Surrogate-model predictions for known or invented materials.

Crystal; Symmetry; System; Functional; Remark; Result
BaCa2Ho6O12; P-6, no. 174; -; ML-r²SCAN; -; clamped-ion permittivity ε_∞ computed with the r2SCAN functional 4.00
Ba14LaAl8Si9; P-43m, no. 215; -; ML-r²SCAN; -; plasma frequency ω_p 1.16 eV
ordered Mg0.5Zn0.5S; Pmc2_1, no. 26; Al at the Mg position (AlMg); ML-r2SCAN with HSE06 band edges; further charges may be stable; E(0/1+) - E_VBM 3.82 eV
Ba6Mn5O15; C2, no. 5; interstitial H atom (H_i); ML-r2SCAN with HSE06 band edges; further charges may be stable; E(0/1+) - E_VBM 2.17 eV
Cs2LiCe3S6; C2/m, no. 12; -; ML-r²SCAN; -; estimated E_g 0.59 eV
LaPd2Zn3; P6/mmm; -; ML-r²SCAN; -; plasma frequency ω_p 5.49 eV
Ge; P6_3/mmc, no. 194; substitutional Cr atom (CrGe), growth conditions giving the lowest defect formation energy; ML-r2SCAN with HSE06 band edges; further charges may be stable; defect formation energy at mid-gap 1.89 eV
LiAgGeO2; Iba2; -; ML-r²SCAN; -; clamped-ion permittivity ε_∞ computed with the r2SCAN functional 5.52
TaSiSbTe glass (atomic ratio Ta:Si:Sb:Te = 26:39:8:27); -; -; ML-r2SCAN+rVV10; a learned potential made the glass; Young's modulus of elasticity 58 GPa
crystalline Os3TiC4 electrode on HfO2; -; -; ML-r²SCAN; a learned potential made the glass; W_sep (unrelaxed) 1.85 J/m²
1L α-In2Se3 (octahedral In down) supported on Rh(100); -; -; ML-r2SCAN+rVV10; -; W_ad (unrelaxed) 3.63 J/m²
Fr6Na3Ca2Bi; P6_3/mmc, no. 194; -; ML-r2SCAN+rVV10; -; estimated E_g 0.00 eV
ScHf4N5; I4/m, no. 87; (001)-oriented surface; ML-r²SCAN; -; E_vac − E_F 1.98 eV
CuAu(101) in contact with NaF(110); -; -; ML-r2SCAN+rVV10 with HSE06 band edges; -; electron Schottky barrier 3.90 eV
amorphous La59Sr41 oxide; -; -; ML-r²SCAN; a learned potential made the glass; zero-frequency dielectric constant 20.1
junction between GaSb0.625P0.375 and In0.875Ga0.125As0.375P0.625 grown on GaAs(001); -; -; ML-HSE06 + spin-orbit coupling; this method failed a lab check; conduction-band offset (In0.875Ga0.125As0.375P0.625 minus GaP0.375Sb0.625) -0.54 eV